Formula & Symmetry & Theory & Average linear thermal expansion coefficient at 300 K [10⁻⁶/K] \\
\hline
tetragonal Sr$_{2}$FeSbO$_{6}$ & I4/m & ML-r²SCAN & 9.8 \\